Properties predicted by machine learning (not simulated directly)

## tetragonal SnTi3N4Cl4 [P4mm]
ML-r2SCAN+rVV10 results
m*_DOS (electrons): 1.46 m₀

## hexagonal Sn2Fe4Zn2B [P63/mmc], neutral tin vacancy, Sn-rich
ML-r²SCAN results
ΔM_net: 1.05 Bohr magnetons